Surrogate-model predictions

## Ta2Ni(101) [I4/mcm] on Sr(10-11) [P63/mmc]
estimated r²SCAN+rVV10 results
work of interfacial separation: 2.06 J/m^2